Estimates, from a fitted model

Columns: ML-estimated bandgap [eV]; ML-estimated room-temperature thermal conductivity [W/(cm K)]; ML-estimated Young modulus [gigapascals]; ML-estimated static dielectric constant
Li₂SiS₃ (Cc) 4.18, 0.0467, 46.0, 6.9
BaGe₀.₁Si₀.₉N₂ (Cmce) 3.87, 0.0444, 122, 15.0
RbIn0.96V0.04W3O8 1.16, 0.0382, 159, 14.7
As₀.₉Sb₀.₁S 2.04, 0.0103, 20.5, 17.0
Pt₀.₉₇Zr₀.₀₃O₂ 1.54, 0.401, 217, 14.5
GdV₄S₈ 0.25, 0.0193, 110, 17.1
Be₃Lu₂Si₆O₁₈ 8.22, 0.056, 198, 6.3
Cs₂CoTlF₆ 2.93, 0.0091, 41.1, 7.9